Predictions of a model fitted to DFT for known or invented materials.

crystal  method  remark  valence band discontinuity ΔE<sub>v</sub> (positive if higher in BaZr<sub>0.5</sub>Sn<sub>0.5</sub>O<sub>3</sub>) [eV]
interface of BaZr<sub>0.5</sub>Sn<sub>0.5</sub>O<sub>3</sub> with PbZr<sub>0.5</sub>Sn<sub>0.5</sub>O<sub>3</sub>, coherently strained to (001)-oriented PbHf<sub>0.75</sub>Ti<sub>0.25</sub>O<sub>3</sub>  an ML model of a dielectric-dependent hybrid with spin–orbit coupling  this method failed a lab check  -1.13